Machine-learning estimates, not calculations

Calculations on the vacancy–iron complex (V(O)–Fe(Hf)) in ferroelectric orthorhombic HfO₂ with ML-HSE06 yield an E_bind (positive = bound) for (Fe(Hf)-V(O))•• from Fe(Hf)× + V(O)•• of 0.64 eV.